Estimates for ideal, clean interfaces

compound	functional	remark	ideal work of separation [J m⁻²]
film of tetragonal ZrSiSe (001) on monoclinic NbSb₂ (10-1)	estimated r2SCAN+rVV10	-	0.5
film of orthorhombic antiperovskite Ba₃GeO (010) on rock-salt CdO (100)	estimated r2SCAN+rVV10	-	1.05
film of cubic Pd₃Sn (110) on cubic YNiBi (110)	estimated r2SCAN+rVV10	this method failed a lab check: work of separation	2.56
film of hexagonal Cd (0001) on monoclinic NbTe₂ (10-1)	estimated r2SCAN+rVV10	-	0.47